formula	space group	case	method	remark	(0/−) CTL above the VBM [eV]
MgSe	P63mc	Se on Mg's site	ML-r2SCAN with HSE06 band edges	further charges may be stable	2.4